Calculated results with some random noise added

Task: estimate the approximate hybrid DFT (HSE06) result for a Nb_Hf-C_O pair in monoclinic hafnium oxide (space group P2_1/c, monoclinic).
Answer: association energy (Fermi level in the middle of the gap, isolated defects minus complex) 1.37 eV

Task: estimate the approximate hybrid DFT (HSE06) result for an Y_Zr-C_O pair in monoclinic zirconia.
Answer: (0/−) acceptor level above the valence band 3.61 eV

Q: What does approximate hybrid DFT (HSE06) give for N on O's site next to a vacancy of O in α-Al2O3 (space group R-3c) (remark: at or just beyond a band edge in HSE06)?
A: The (−/3−) transition level above the valence band is 8.39 eV.

Task: estimate the approximate hybrid DFT (HSE06) result for a F_C-C_Si pair in 4H-silicon carbide (space group P6_3mc, hexagonal).
Answer: (2+/+) double donor level above the valence band 1.3 eV